Machine-learning estimates, not calculations

Q: What does ML-r²SCAN+rVV10 give for a Rb2CaH4(001)/PbTe(110) junction?
A: The W_sep is 0.3 J/m².